Surrogate-model predictions

cubic CeO2, first-neighbour pair formed by the C_Ce substitutional defect and the Nb_Ce substitutional defect
functional: ML-predicted HSE06
binding energy for C_Ce(+1) + Nb_Ce(+1) → C_Ce–Nb_Ce(+2): 0.69 eV

wurtzite GaN, Hf_Ga-N_i complex
functional: ML-HSE06
neutral-state association energy: 2.07 eV

bulk 2H-MoS2, Nb on Mo's site next to interstitial N
functional: surrogate HSE06
charge-neutral pair binding energy: 1.33 eV

bulk 2H-WSe2, tin atom occupying a tungsten site next to a K_i interstitial
functional: estimated HSE06
Fermi-level-dependent binding energy at mid-gap: 0.85 eV

monoclinic HfO2, nearest-neighbor pair of an O atom at an interstitial site and B at a Hf site
functional: ML-estimated HSE06
binding energy in the neutral charge state: 1.45 eV

wurtzite ZnO [P63mc], Sn on Zn's site next to Ti on Zn's site
functional: ML-predicted HSE06
binding energy of the neutral pair: 0.16 eV

monoclinic ZrO2, Y on the Zr sublattice and Cu on the Zr sublattice side by side
functional: surrogate HSE06
pair binding energy at total charge +1: 1.04 eV

zinc-blende CdTe [F-43m], nearest-neighbor pair of interstitial Be and Sr replacing a Cd atom
functional: ML-predicted HSE06
binding energy of the +2 complex: 0.16 eV

α-Al2O3 [R-3c], complex of gallium at an oxygen site and interstitial lithium
functional: ML-estimated HSE06
binding energy (positive if they attract) (between neutral defects): 4.9 eV

cubic GaAs, manganese at a gallium site beside gallium at an arsenic site
functional: ML-HSE06
E_B (neutral): 1.08 eV

2H-AlN, defect pair of Lu replacing Al and interstitial vanadium
functional: ML-estimated HSE06
binding energy Eb for Fermi energy at the conduction band edge (positive means attraction): 0.85 eV

zircon-type HfSiO4, Cu on Hf's site next to a vacancy of Hf
functional: ML-HSE06
pair binding energy at total charge -7: -2.33 eV

crystalline InGaZnO4, with Ga and Zn ordered in rows, Sc_Zn substitution next to a zirconium atom occupying a gallium site
functional: ML-HSE06
binding energy associated with Sc_Zn(+1) + Zr_Ga(+1) → Sc_Zn–Zr_Ga(+2): -0.16 eV

hexagonal La2O3, nearest-neighbor pair of Hf on the La site and Cd replacing a La atom
functional: ML-HSE06
binding energy (positive if they attract) (between neutral defects): 4.55 eV

litharge-type SnO, single Te atom replacing O paired with an extra F atom between lattice sites at nearest-neighbour distance
functional: ML-HSE06
charge-neutral pair binding energy: 0.37 eV

HfZrO4 [Pc], single Sc atom replacing Hf and one Ag atom in place of a host Zr atom on neighbouring sites, an ordered alloy
functional: ML-HSE06
binding energy (positive if they attract) (Fermi level at the host's own trapped hole's level): 0.66 eV

bixbyite In2O3, Ga_In-Cu_i pair
functional: ML-HSE06
binding energy (positive if they attract) (Ga_In(0) + Cu_i(+1) → Ga_In–Cu_i(+1)): 0.39 eV

4H-SiC, single Sb atom replacing C immediately neighbouring a vacancy left by a missing Si atom
functional: ML-estimated HSE06
Fermi-level-dependent binding energy at the valence band's top: 4.24 eV

orthorhombic Si2N2O, N in place of one O atom beside Cl substituting for N
functional: surrogate HSE06
binding energy (attraction positive) for Cl_N(0) + N_O(-1) → Cl_N–N_O(-1): 0.3 eV

diamond-cubic Ge, nearest-neighbour configuration of the O-on-Ge substitution and the Ni_i defect
functional: surrogate HSE06
binding energy (positive if they attract) (Fermi level at the valence band's top): 0.45 eV

α-quartz SiO2, substitutional P on the O site adjacent to S on the O sublattice
functional: ML-HSE06
association energy for P_O(+2) + S_O(+1) → P_O–S_O(+3): 1.32 eV

fluorite CaF2, Al_Ca-V_F pair
functional: estimated HSE06
binding energy of the complex formed via Al_Ca(0) + v_F(-1) → Al_Ca–v_F(-1): 0.81 eV

diamond, Ga_C-Hf_C pair
functional: estimated HSE06
complex binding energy for total charge +1: 2.87 eV

silicon, extra, interstitial H atom paired with a Li interstitial
functional: estimated HSE06
E_B (neutral): 1.59 eV

zircon, ZrSiO4, one N atom in place of a host O atom in the first coordination shell of one C atom in place of a host O atom
functional: ML-predicted HSE06
association energy for C_O(-2) + N_O(-1) → C_O–N_O(-3): -0.55 eV

cubic Y2O3, 1NN complex of one Se atom in place of a host O atom with an extra Be atom between lattice sites
functional: ML-estimated HSE06
binding energy (Fermi level at mid-gap): 0.28 eV

In0.5Ga0.5As, with In and Ga in alternate (001) planes (the real alloy is mostly random), B on Ga's site next to Mo on In's site
functional: surrogate HSE06
binding energy (positive if they attract) (between neutral defects): -0.06 eV

2H-WS2 [P63/mmc], Fe_W-O_S pair
functional: ML-estimated HSE06
pair binding energy for a Fermi level at the valence band's top: 0.05 eV

zinc-blende SiGe [F-43m], Cu substitutional on Ge adjacent to a vanadium substitutional on Si, alloy in an ordered configuration
functional: ML-predicted DFT-HSE06
binding energy (positive if they attract) (Cu_Ge(-1) + vanadium_Si(-1) → Cu_Ge–vanadium_Si(-2)): 0.88 eV

rock-salt MgO, Ge_Mg-Na_Mg complex
functional: ML-HSE06
Fermi-level-dependent binding energy at mid-gap: 0.97 eV

zinc-blende ZnS, complex of N on the S sublattice and P substituting for Zn at nearest-neighbour separation
functional: surrogate HSE06
binding energy evaluated at the valence band's top: 0.98 eV

tetragonal SrTiO3 [I4/mcm], nearest-neighbor pair of a missing O atom and Lu replacing a Ti atom
functional: estimated HSE06
fixed-charge binding energy (q = +1): -0.14 eV